At the ML-r²SCAN with HSE06's shift level, melt-quenched amorphous Ti–Te (15 at.% Ti and 85 at.% Te) (remark: a learned potential made the glass; this method failed a lab check) shows an estimated Tauc bandgap E<sub>g</sub> of 0.7 eV.
According to ML-r²SCAN with HSE06's shift, amorphous Zr40Y40Nb12Mg8 oxide (remark: a learned potential made the glass; this method failed a lab check) has an estimated Tauc bandgap E<sub>g</sub> of 4.6 eV.
At the ML-r²SCAN with HSE06's shift level, melt-quenched amorphous Ge–As–Te (15 at.% Ge, 39 at.% As and 46 at.% Te) (remark: a learned potential made the glass; this method failed a lab check) shows an estimated Tauc bandgap E<sub>g</sub> of 0.7 eV.
According to ML-r²SCAN with HSE06's shift, melt-quenched amorphous silicon boron zinc oxide (B/(Si+B+Zn) = 0.14, Zn/(Si+B+Zn) = 0.1) (remark: a learned potential made the glass; this method failed a lab check) has an estimated Tauc bandgap E<sub>g</sub> of 6.2 eV.
According to ML-r²SCAN with HSE06's shift, melt-quenched amorphous As–Te–Se (28 at.% As, 45 at.% Te and 27 at.% Se) (remark: a learned potential made the glass; this method failed a lab check) has an estimated Tauc bandgap E<sub>g</sub> of 0.9 eV.
According to ML-r²SCAN with HSE06's shift, melt-quenched amorphous Zr-Si-Al-Hf-O-N (cation ratio Zr:Si:Al:Hf = 28:28:27:17, N/(N+O) = 0.49) (remark: a learned potential made the glass; this method failed a lab check) has an estimated Tauc bandgap E<sub>g</sub> of 3.6 eV.
According to ML-r²SCAN with HSE06's shift, melt-quenched amorphous Hf-B-O-N (cation ratio Hf:B = 73:27, N/(N+O) = 0.21) (remark: a learned potential made the glass; this method failed a lab check) has an estimated Tauc bandgap E<sub>g</sub> of 4.2 eV.
At the ML-r²SCAN with HSE06's shift level, melt-quenched amorphous Sb–Se (37 at.% Sb and 63 at.% Se) (remark: a learned potential made the glass; this method failed a lab check) shows an estimated Tauc bandgap E<sub>g</sub> of 1.4 eV.
At the ML-r²SCAN with HSE06's shift level, melt-quenched amorphous ZrSiBO<sub>x</sub> (Zr:Si:B = 40:36:24) (remark: a learned potential made the glass; this method failed a lab check) shows an estimated Tauc bandgap E<sub>g</sub> of 5.6 eV.
According to ML-r²SCAN with HSE06's shift, melt-quenched amorphous TaMgO<sub>x</sub> (Ta:Mg = 66:34) (remark: a learned potential made the glass; this method failed a lab check) has an estimated Tauc bandgap E<sub>g</sub> of 4.8 eV.
At the ML-r²SCAN with HSE06's shift level, melt-quenched amorphous indium silicon zinc oxide (Si/(In+Si+Zn) = 0.1, Zn/(In+Si+Zn) = 0.08) (remark: a learned potential made the glass; this method failed a lab check) shows an estimated Tauc bandgap E<sub>g</sub> of 2.2 eV.
According to ML-r²SCAN with HSE06's shift, melt-quenched amorphous Hf-Al-O-N (cation ratio Hf:Al = 77:23, N/(N+O) = 0.61) (remark: a learned potential made the glass; this method failed a lab check) has an estimated Tauc bandgap E<sub>g</sub> of 3.2 eV.
According to ML-r²SCAN with HSE06's shift, melt-quenched amorphous tin silicon gallium oxide (Si/(Sn+Si+Ga) = 0.16, Ga/(Sn+Si+Ga) = 0.06) (remark: a learned potential made the glass; this method failed a lab check) has an estimated Tauc bandgap E<sub>g</sub> of 2.6 eV.
At the ML-r²SCAN with HSE06's shift level, amorphous Hf8S58Te34 (remark: a learned potential made the glass; this method failed a lab check) shows an estimated Tauc bandgap E<sub>g</sub> of 0.9 eV.
According to ML-r²SCAN with HSE06's shift, melt-quenched amorphous ZrHfAlO<sub>x</sub> (Zr:Hf:Al = 40:30:30) (remark: a learned potential made the glass; this method failed a lab check) has an estimated Tauc bandgap E<sub>g</sub> of 5.3 eV.
According to ML-r²SCAN with HSE06's shift, melt-quenched amorphous SiAlYO<sub>x</sub> (Si:Al:Y = 38:31:31) (remark: a learned potential made the glass; this method failed a lab check) has an estimated Tauc bandgap E<sub>g</sub> of 6.3 eV.